Estimates, from a fitted model

Columns: ML-estimated Young's modulus [GPa]; ML-estimated formation enthalpy [eV per atom]; ML-estimated bulk modulus [GPa]; ML-estimated highest Γ-point phonon frequency [cm⁻¹]; ML-estimated characteristic Debye temperature [kelvin]
Dy3AsO7: 180, -3.26, 146, 853, 425
Ti2BO: 330, -1.88, 217, 729, 733
Ni0.86Mn0.14: 220, -0.11, 172, 300, 451
Cr1.26Ni2In1.74: 130, -0.07, 118, 253, 286
Ta0.8V0.2C: 505, -0.69, 330, 720, 610
Nb0.14Ti0.86Ir: 270, -0.78, 249, 304, 342
TiN0.882O0.098: 420, -1.87, 283, 629, 792
DyGa5Ni [P4/mmm]: 130, -0.49, 91, 258, 338